Surrogate-model predictions for known or invented materials (not simulated directly):

an ML model of the study of adsorption in HSE06 (starting from r2SCAN's structures) gives tetragonal La4Sb2Te (101) (I-42d) an E_ads(F) from HSE06 of -3.11 eV.
an ML model of the study of adsorption in HSE06 (starting from r2SCAN's structures) predicts that the (111) surface of Ca3Mg9Al5Zn2 (P4mm) has an E_ads(N) from HSE06 of -1.10 eV.
ML-RPBE gives tetragonal FeRh4 (121) (I4/m) an OH adsorption energy (RPBE) of 0.19 eV.
ML-DFT (r2SCAN) predicts that the (10-10) surface of RuGe2 (P63/mmc) has a H adsorption energy (r2SCAN) of -0.26 eV.
ML-RPBE predicts that tetragonal CaY2Ga2Ge3 (111) (I4cm) has a DFT-RPBE adsorption energy E_ads of H of -0.17 eV.
an ML model of the study of adsorption in HSE06 (starting from r2SCAN's structures) gives the (110) surface of CdSnSb2 (I-42d) an E_ads(H) from HSE06 of 0.27 eV.
ML-DFT (r2SCAN) predicts that tetragonal LuCo4Ge2 (110) (P42/mnm) has a ΔE_OH* (r2SCAN) of -1.72 eV.
ML-RPBE gives orthorhombic Ca4AlSi3 (111) (Ibca) a DFT-RPBE adsorption energy E_ads of Cl of -2.42 eV.
an ML model of the study of adsorption in HSE06 (starting from r2SCAN+rVV10's structures) gives orthorhombic CuNiSbS2 (010) (Cmc21) a HSE06 adsorption energy of CO of -0.54 eV.
an ML model of the study of adsorption in HSE06 (starting from r2SCAN's structures) gives the (0001) surface of Nb2GaC (P63/mmc) an E_ads(O) from HSE06 of -2.61 eV.
ML-RPBE predicts that the (10-10) surface of Nb2Co3Ga (P63/mmc) has a DFT-RPBE adsorption energy E_ads of O of -1.86 eV.
an ML model of the study of adsorption in HSE06 (starting from r2SCAN's structures) gives the (100) surface of TiMn2O6 (C2/c) an E_ads(H) from HSE06 of -1.86 eV.
ML-RPBE gives the (10-10) surface of NaTa6Au10C4 (P-62m) a DFT-RPBE adsorption energy E_ads of H of -0.62 eV.
ML-RPBE predicts that orthorhombic Y2AgS (101) (Cmcm) has a CO adsorption energy (RPBE) of -1.24 eV.
an ML model of the study of adsorption in HSE06+D4 (starting from r2SCAN's structures) gives tetragonal CaYRh4Ga4 (001) (P4/mmm) an OH adsorption energy (HSE06+D4) of -1.44 eV.
an ML model of the study of adsorption in HSE06 (starting from r2SCAN's structures) gives monoclinic Ca4Ni12Sb3Br3 (001) (C2) a HSE06 adsorption energy of OH of -0.09 eV.